Approximate values from a learned model for real and hypothetical materials (not first-principles results)

CsKSe (P4/nmm) by ML-r²SCAN+rVV10 shifted to the HSE06 gap → predicted offset of the absorption onset above the band gap 0.198 eV